Machine-learning estimates, not calculations

{"formula": "zincite (zinc(II) oxide)", "case": "Mn_i-Ti_Zn complex", "xc": "ML-HSE06", "remark": "shallow levels aren't counted", "charge-state transition level (3+/2+) referenced to the VBM [eV]": 1.01}
{"formula": "MgO", "sg": "Fm-3m", "case": "Al on Mg's site next to Hf on Mg's site", "xc": "surrogate HSE06", "remark": "shallow levels aren't counted", "charge-state transition level (3+/2+) referenced to the VBM [eV]": 4.89}
{"formula": "BN (boron nitride)", "sg": "F-43m", "case": "Sn_B-Be_B complex", "xc": "ML-predicted HSE06", "pair binding energy (positive = bound) for Be_B′ + Sn_B• -> (Be_B-Sn_B)× [eV]": 0.75}
{"formula": "zinc-blende indium(III) phosphide", "case": "Ta_In-S_P complex", "xc": "ML-predicted HSE06", "remark": "shallow levels aren't counted", "charge-state transition level (3+/2+) referenced to the VBM [eV]": 0.36}
{"formula": "rhombohedral LAO", "case": "Zr_Al-Be_La complex", "xc": "ML-HSE06", "pair binding energy (positive = bound) for neutral pair from neutral constituents [eV]": 5.23}
{"formula": "m-hafnia", "case": "Be_Hf-Al_Hf complex", "xc": "ML-HSE06", "remark": "shallow levels aren't counted", "charge-state transition level (0/−) under the CBM [eV]": 4.52}
{"formula": "zinc-blende boron arsenide", "sg": "F-43m", "case": "migration of the nitrogen interstitial, charge state +3", "xc": "ML-predicted r2SCAN", "migration barrier [eV]": 1.54}
{"formula": "α-quartz SiO2", "sg": "P3221", "case": "interstitial C next to interstitial Cu", "xc": "ML-estimated HSE06", "pair binding energy (positive = bound) for neutral pair from neutral constituents [eV]": 3.89}
{"formula": "CuAu-I ordered InGaAs2", "sg": "P-4m2", "case": "Ca on In's site next to Mg on In's site, an ordered alloy", "xc": "ML-HSE06", "remark": "shallow levels aren't counted", "charge-state transition level (0/−) referenced to the VBM [eV]": 0.03}
{"formula": "HfZrO4", "sg": "Pc", "case": "As on Zr's site next to In on Zr's site, an ordered alloy", "xc": "ML-HSE06", "remark": "shallow levels aren't counted", "charge-state transition level (2−/4−) referenced to the VBM [eV]": 4.86}
{"formula": "hexagonal La2O3", "sg": "P-3m1", "case": "Al on La's site next to interstitial Li", "xc": "ML-estimated HSE06", "pair binding energy (positive = bound) for Al_La′ + Li_i× -> (Al_La-Li_i)′ [eV]": 0.63}
{"formula": "beta-Si3N4", "sg": "P63/m", "case": "S on N's site next to interstitial vanadium (V, which isn't a vacancy)", "xc": "ML-predicted HSE06", "pair binding energy (positive = bound) for S_N• + vanadium_i• -> (S_N-vanadium_i)•• [eV]": -0.47}